Surrogate-model predictions

We ran estimated r2SCAN+rVV10 on Pbcn Mo2C(010)/I41md TaAs(001) and found that its interface separation energy is 4.59 J/m^2.